Te15SeO48 in R-3 by ML-DFT-r2SCAN (remark: without LO-TO splitting) => top zone-centre optical mode 884 1/cm
ordered CaTe<sub>0.5</sub>Se<sub>0.5</sub> (102) surface in I-42d, tetragonal by ML-r²SCAN+rVV10 => surface energy per unit area 0.51 J m⁻²
CoGa(AsO<sub>4</sub>)<sub>2</sub> in P3<sub>2</sub>21, trigonal by ML-r²SCAN+U => shear modulus G 20.2 GPa
K<sub>3</sub>Ba<sub>6</sub>CuSe<sub>7</sub>S (10-14) surface in R-3c, rhombohedral by ML-r²SCAN+rVV10 => valence band maximum below the vacuum level 3.66 eV
amorphous HfO<sub>2</sub> covered by Nb<sub>3</sub>Re by ML-DFT-r2SCAN (remark: a learned potential made the glass) => work per unit area to separate the interface without relaxation 3.10 J m⁻²
ordered K<sub>0.5</sub>Na<sub>0.5</sub>Mn<sub>2</sub>O<sub>6</sub>F<sub>6</sub> in P2<sub>1</sub>, monoclinic by ML-DFT-HSE06 => high-frequency dielectric constant ε<sub>∞</sub> 2.41
Nb<sub>3</sub>Ni<sub>8</sub>Pd<sub>4</sub>Pt<sub>3</sub> in Fmmm, orthorhombic by ML-DFT-r2SCAN => shear modulus G 91 GPa
ordered Sc<sub>2</sub>Si<sub>0.125</sub>Sn<sub>0.375</sub>Ge<sub>0.5</sub>N in Pm, monoclinic by ML-DFT-r2SCAN => heat of formation -1.39 eV per atom
Td-WTe<sub>2</sub> contact to 1L-ZrSe<sub>3</sub> by ML-r²SCAN+rVV10 => energy per unit area to separate the interface into unrelaxed slabs 0.29 J m⁻²
VNF in Imma, orthorhombic by ML-DFT-r2SCAN => shear modulus G 76 GPa
Y<sub>2</sub>Cr<sub>3</sub>O<sub>12</sub> in Pbcn, orthorhombic by ML-DFT-HSE06 => estimated band gap 4.00 eV
Bi(0001) contact to 1L-antimonene by ML-r²SCAN+rVV10 with HSE06 band edges (remark: this method failed a lab check) => Schottky barrier to the conduction band 0.56 eV